Task: estimate the ML-r2SCAN+U result for V₂LiO₅ (space group Cmc2₁, #36) (remark: without LO-TO splitting).
Answer: highest zone-center phonon 1009 cm-1

Q: What does ML-HSE06 hybrid DFT give for SiNH (space group R3m)?
A: The estimated band gap is 5.26 eV.

Task: estimate the ML-r2SCAN meta-GGA result for Ca₃Y/a-Al₂O₃ (remark: a learned potential made the glass; this method failed a lab check).
Answer: effective work function 3.28 eV

Q: What does ML-HSE06 hybrid DFT give for Ti₆Zr₂GdBa₆KO₂₄ (space group Cm, #8)?
A: The estimated band gap is 3.74 eV.

Q: What does ML-r2SCAN+rVV10 with HSE06 band edges give for the Bi(0001)/1L-GaSe junction (remark: this method failed a lab check)?
A: The electron barrier is 0.64 eV.

Task: estimate the ML-r2SCAN meta-GGA result for LiMnMoO4F (space group C2/c).
Answer: estimated band gap 2.03 eV

Q: What does ML-r2SCAN+rVV10 give for P63/mmc Nb2GaC(0001) on I41/amd ScPO4(100) (remark: this method failed a lab check)?
A: The work of separation is 1.58 J/m².

Task: estimate the ML-r2SCAN meta-GGA result for the Ti₃ScN₄(011̄8) surface (space group R3̄m, #166).
Answer: work function 2.53 eV